A fitted model's guesses for possibly hypothetical materials (not first-principles results)

Within ML-r²SCAN+rVV10, Se3F5LiO2 (P21/c) is found to have an estimated volumetric deformation potential of the energy gap of 0.7 eV.

Ca3Ga3N5 (calcium gallium nitride) (P-1) was studied in ML-DFT (r2SCAN), where its estimated volumetric deformation potential of the energy gap equals -5.1 eV.

Within ML-r²SCAN+U, Ti24Nb2O53 (C2) is found to have an estimated volumetric deformation potential of the energy gap of -1.3 eV.

Ga3Al2As3O3 (Pmm2) was studied in ML-DFT (r2SCAN), where its estimated volumetric deformation potential of the energy gap equals -2.3 eV.

ordered Ga0.2Al0.8P (I4cm) was studied in ML-DFT (r2SCAN), where its estimated volumetric deformation potential of the energy gap equals 1.6 eV.

Within ML-r²SCAN+rVV10, C3H5ClN2O (P21/c) is found to have an estimated volumetric deformation potential of the energy gap of 0.5 eV.

Sr3Li4Te11Mo3 (R3) was studied in ML-DFT (r2SCAN), where its estimated volumetric deformation potential of the energy gap equals 1.0 eV.

Within ML-r²SCAN+U, K2Rb3CoF8 (potassium rubidium cobalt fluoride) (Pmn21) is found to have an estimated volumetric deformation potential of the energy gap of 0.2 eV.

Within ML-r²SCAN+U, Cr7GaO12 (chromium gallium oxide) (Cmcm) is found to have an estimated volumetric deformation potential of the energy gap of -1.1 eV.

Within ML-DFT (r2SCAN), Te24O49 (P1) is found to have an estimated volumetric deformation potential of the energy gap of 0.0 eV.

NiMnTa2O7 (nickel manganese tantalum oxide) (C2) was studied in ML-r²SCAN+U, where its estimated volumetric deformation potential of the energy gap equals 5.0 eV.

BaRhNbWO6 (F-43m) was studied in ML-r²SCAN+U, where its estimated volumetric deformation potential of the energy gap equals -1.2 eV.

Ag2CaCoF6 (silver calcium cobalt fluoride) (P21/c) was studied in ML-r²SCAN+U, where its estimated volumetric deformation potential of the energy gap equals 0.4 eV.

Within ML-DFT (r2SCAN), HgTeF6 (R-3m) is found to have an estimated volumetric deformation potential of the energy gap of 1.0 eV.

Within ML-DFT (r2SCAN), calcium pyroantimonate (Ca2Sb2O7) (C2/m) is found to have an estimated volumetric deformation potential of the energy gap of -4.8 eV.

HoBiAsBrO4 (P4/mmm) was studied in ML-DFT (r2SCAN) (remark: 4f levels left out), where its estimated volumetric deformation potential of the energy gap equals 0.9 eV.